Estimated by a model fitted to DFT

{"compound": "cubic PtAs2 (110) grown on rhombohedral CaSnO3 (01-12)", "method": "estimated r2SCAN+rVV10", "work of separation [J/m²]": 0.9}
{"compound": "orthorhombic YGe3 (021) grown on cubic Mo (110)", "method": "estimated r2SCAN+rVV10", "work of separation [J/m²]": 3.5}
{"compound": "W (110) (Im-3m) grown on tetragonal NbP (101)", "method": "estimated r2SCAN+rVV10", "work of separation [J/m²]": 4.5}
{"compound": "Pm-3m TmAu(100) on P6/mmm FeSn(10-10)", "method": "estimated r2SCAN+rVV10", "work of separation [J/m²]": 2.8}
{"compound": "Cmcm ScGe(111) on P42/mnm TiO2(100)", "method": "estimated r2SCAN+rVV10", "remark": "this method failed a lab check: work of separation", "work of separation [J/m²]": 1.2}
{"compound": "P21/c Ca3WO6(001) on Pmc21 InGaN2(100) [wurtzite (11-20)]", "method": "estimated r2SCAN+rVV10", "work of separation [J/m²]": 2.3}
{"compound": "rhombohedral Al2O3 (01-12) grown on tetragonal KrF2 (101)", "method": "estimated r2SCAN+rVV10", "work of separation [J/m²]": 1}
{"compound": "Pm-3m TbMg(110) on R-3m RbSmO2(10-14)", "method": "estimated r2SCAN+rVV10", "remark": "this method failed a lab check: work of separation", "work of separation [J/m²]": 0.7}
{"compound": "rhombohedral Sr2NI (0001) grown on tetragonal TlInSe2 (100)", "method": "estimated r2SCAN+rVV10", "work of separation [J/m²]": 0.6}
{"compound": "cubic Pd (110) grown on cubic Ca3BiN (110)", "method": "estimated r2SCAN+rVV10", "remark": "this method failed a lab check: work of separation", "work of separation [J/m²]": 2.6}
{"compound": "orthorhombic BaPd (010) grown on cubic ScSb (100)", "method": "estimated r2SCAN+rVV10", "work of separation [J/m²]": 0.9}
{"compound": "cubic PrMg (100) grown on hexagonal Sc5Si3 (0001)", "method": "estimated r2SCAN+rVV10", "work of separation [J/m²]": 2.1}